| Crystal | Space group | Theory | Remark | Result |
|---|---|---|---|---|
| junction between Si0.53125Ge0.46875 and Al0.125Ga0.875As0.625P0.375, (001) orientation, at the in-plane lattice constant of Si0.75Ge0.25 | - | ML-HSE06 + SOC | this method failed a lab check | electron barrier from the first layer into the second 0.3 eV |
| Li2MgTiV2B6P12 | P31m | ML-HSE06 | - | formation energy -0.5 eV per atom |
| Re(0001) on BaSO4(100) | - | ML-r²SCAN+rVV10 with HSE06 band edges | - | electron barrier 3.2 eV |
| Ca2BN2Cl | P21/m | ML-r2SCAN | - | hole mass 3.2 m_e |
| Fm-3m HfO2(111)/R-3m KErTe2(10-14) heterojunction | - | ML-r²SCAN+rVV10 with HSE06 band edges | 4f levels left out | valence offset (film less substrate) -3.4 eV |
| largely disordered Lu3Nb in contact with amorphous ZrO2, with 2 interfacial O atoms per nm² | - | ML-r2SCAN | a learned potential made the glass; this method failed a lab check | effective work function 3.5 eV |
| Ta(110) on CaO(001) (rock salt structure) | - | ML-r²SCAN+rVV10 | this method failed a lab check | work of separation 1.2 J/m² |
| ZnNi2O4 | P1 | ML-r²SCAN+U | - | predicted band gap 0.2 eV |
| amorphous 55Y2O3·40Ta2O5·5Al2O3 | - | ML-r2SCAN | a learned potential made the glass | static dielectric constant 19 |
| Y4ScAu5 | P4/mmm | ML-r2SCAN | - | plasma frequency 5.1 eV |
| amorphous Co39Mg38Fe23 oxide | - | ML-r²SCAN+rVV10 | a learned potential made the glass | formation energy -2.2 eV/atom |
| Ba9Hg2Te9 | I4/mmm | ML-r²SCAN and r²SCAN+rVV10 | - | static dielectric constant 14 |